Rough figures, taken from calculations and perturbed at random.

Approximate r2SCAN meta-GGA predicts the lowest energy found at a separation of 4.71 Å relative to the nearest-neighbor pair (charge state -1) for Ga on Ge's site next to a vacancy of Ge in diamond-cubic Ge (Fd-3m) to be 0.46 eV.
At the approximate HSE06 hybrid DFT level, the ΔE (substituting for Ga in bulk GaAs, relative to the main interface site) for Sn incorporated on Al or Ga sites at the Al0.5Ga0.5As/GaAs(001) heterojunction interface (1.56 × 10¹⁴ atoms per square centimeter) is 0.09 eV.
Using approximate r2SCAN meta-GGA, we find that the (0/−2) transition level above the valence band for the F–N complex (FO–NO) in sapphire (Al2O3) is 6.97 eV.
For the lowest energy found at a separation of 4.54 Å relative to the nearest-neighbor pair (charge state -1) for the C–Sc complex (CN–ScGa) in wurtzite GaN (No. 186), the approximate r2SCAN meta-GGA value is -0.48 eV.
Checked the approximate HSE06 hybrid DFT metastable (−5/−6) transition level above the valence band for a hafnium–oxygen divacancy (VHf–VO) in HfZrO4 (No. 7, modeled as an ordered alloy) (remark: v_Hf–v_O(-6) may not be converged) and got 5.6 eV.
In the approximate r²SCAN+rVV10 with HSE06 band edges description of the GaP (110) [F-43m]/HfO2 (010) [Pbca] heterointerface, the conduction band step from the substrate to the film is about 0.11 eV.
In this work, the valence band step from the second layer to the first layer for InGaAs (In fraction 0.75)/InGaP (In fraction 0.6875), strained to InP (001) at the approximate HSE06 with spin–orbit coupling level is about 0.4 eV.
If approximate r²SCAN+rVV10 with HSE06 band edges is used for HfSe2/HfSSe bilayer, the resulting conduction band step from the bottom layer to the top layer is 0.71 eV.
Approximate r²SCAN (VASP, on a learned potential's structure, coarse mesh) predicts the segregation energy normalised per defect for the S-doped Ru (10-11) GB (substitutional, tight site) to be -1.18 eV.
The approximate r2SCAN meta-GGA value of the (0/−1) acceptor level above the valence band for the Sc–Si complex (ScHf–SiHf) in HfO2 (No. 29) is about 0.47 eV.
The table lists the approximate r2SCAN meta-GGA E(solute at interface) − E(solute in bulk GaN) for Cd incorporated on Al or Ga sites at the Al0.25Ga0.75N/GaN(0001) heterojunction interface (2.85 × 10¹⁴ atoms per square centimeter) as 0.02 eV.
As for PtTe2/PtSe2 bilayer, the conduction band step from the bottom layer to the top layer with approximate r²SCAN+rVV10 with HSE06 band edges comes out at -0.06 eV.
The table lists the approximate r2SCAN meta-GGA impurity energy at the interface relative to the Si interior for N_Si at the GaP/Si(001) heterointerface (1.69 × 10¹⁴ atoms per square centimeter) (remark: another sort of site lies lower) as about -0.54 eV.
The hole Schottky barrier for a Ru/CdSe (0001) Schottky junction (remark: this method failed a lab check: a barrier's change between two contacts on one III–V crystal; this method failed a lab check: a barrier's change between two nitrides or other such compounds on Si or Ge), according to approximate r²SCAN with HSE06 band edges, is 1.5 eV.
For the 3D migration energy Em (upper bound) for migration of the Mg_Ga–V_Ga pair in wurtzite GaN (No. 186, net charge -4) (remark: The guest and the vacancy have formal charges of one sign, so they may repel, and be kept together only by the definition), the approximate r2SCAN meta-GGA value is 2.6 eV.
Q: What is the approximate r²SCAN+rVV10 work of separation for P63/mmc Zr3Al3C5(0001) on P-4m2 AlInAs2(112) [zincblende (110)] (remark: this method failed a lab check: work of separation)? A: about 1.66 J/m2.
For the AlSb (110) [F-43m]/KPrO2 (10-14) [R-3m] heterointerface (remark: 4f levels left out), the conduction band step from the substrate to the film at the approximate r²SCAN+rVV10 with HSE06 band edges level of theory is -1.75 eV.
